Surrogate-model predictions for known or invented materials (not simulated directly)

We ran ML-r²SCAN on Sr4TiO6 (R-3c) and found that its average LTC at 300 K excluding isotope scattering, from r2SCAN Boltzmann transport calculations is 3.09 W/(m·K).

We ran ML-r²SCAN on Sr7H12At2 (Pc) (at 300 K) and found that its monoisotopic lattice thermal conductivity is 2.27 W/(m·K).

We ran ML-r²SCAN on ordered ZnTe<sub>0.8</sub>S<sub>0.2</sub> (R3m, #160) and found that its average LTC at 300 K excluding isotope scattering, from r2SCAN Boltzmann transport calculations is 8.7 W/(m·K).

When LiZn2AlS4 (I-4) (at 300 K) is calculated with ML-r2SCAN+rVV10, the monoisotopic lattice thermal conductivity is 15.3 W/(m·K).

When BaMnSn (P4<sub>1</sub>, #76) (evaluated at temperature T = 300 K) is calculated with ML-r²SCAN, the monoisotopic lattice thermal conductivity is 2.07 W/(m·K).

We ran ML-r²SCAN on BaTe<sub>2</sub>O<sub>5</sub> (Pbcn, #60) (evaluated at temperature T = 300 K) and found that its monoisotopic lattice thermal conductivity is 0.97 W/(m·K).

We ran ML-r²SCAN on ordered Mg<sub>0.25</sub>Zn<sub>0.75</sub>Be<sub>2</sub>O<sub>3</sub> (Imm2, #44) (temperature: 300) and found that its average LTC at 300 K excluding isotope scattering, from r2SCAN Boltzmann transport calculations is 33 W/(m·K).

We ran ML-r²SCAN on RhRuF<sub>6</sub> (R-3, #148) (evaluated at temperature T = 300 K) and found that its monoisotopic lattice thermal conductivity is 20.5 W/(m·K).

When Lu<sub>4</sub>Te<sub>3</sub>O<sub>3</sub> (P2<sub>1</sub>/c, #14) is calculated with ML-r2SCAN+rVV10, the average LTC at 300 K excluding isotope scattering, from r2SCAN Boltzmann transport calculations is 2.26 W/(m·K).

When K2MgZn2Se6 (P21/c) is calculated with ML-r2SCAN+rVV10, the average LTC at 300 K excluding isotope scattering, from r2SCAN Boltzmann transport calculations is 0.74 W/(m·K).

When NaCu<sub>3</sub>Br<sub>7</sub> (C2/c, #15) (evaluated at temperature T = 300 K) is calculated with ML-r²SCAN, the monoisotopic lattice thermal conductivity is 0.54 W/(m·K).

We ran ML-r²SCAN on Nd4O4S3 (Amm2) (at 300 K) and found that its monoisotopic lattice thermal conductivity is 7.4 W/(m·K).